Surrogate-model predictions (not simulated directly).

With ML-DFT (r2SCAN), we obtain for Au6InSb [P4/mmm] a bulk elastic modulus of 113 GPa.
With ML-r2SCAN+rVV10 with HSE06 band edges, we obtain for the 1L-PtTe₂/Pd(110) interface (remark: this method failed a lab check) an electron injection barrier of 1.04 eV.